Estimates for ideal, clean interfaces

Compound	Theory	Remark	Work of interfacial separation [J/m2]
hexagonal BaNiO3(11-20)/tetragonal Sr4P2O(001) junction	ML-estimated r2SCAN+rVV10	-	1.41
monoclinic Cu2SiSe3(010)/fluorite ThO2(110) junction	ML-estimated r2SCAN+rVV10	-	1.51
P6422 TaSi2(10-11) on Pnma BiF3(101)	ML-estimated r2SCAN+rVV10	this method failed a lab check: work of separation	1.21
orthorhombic YGe(001)/trigonal ZrTe2(0001) junction	ML-estimated r2SCAN+rVV10	-	0.89
orthorhombic Mo2C(010)/tetragonal Nb5Si3(110) junction	ML-estimated r2SCAN+rVV10	-	5.42
R-3m Bi(0001) on Pnma ZrPtGe(100)	ML-estimated r2SCAN+rVV10	-	2.12
cubic LuRh2(100)/rhombohedral LaCuO3(01-12) junction	ML-estimated r2SCAN+rVV10	-	5.62
orthorhombic ScGe(001)/bcc Ta(110) junction	ML-estimated r2SCAN+rVV10	-	3.07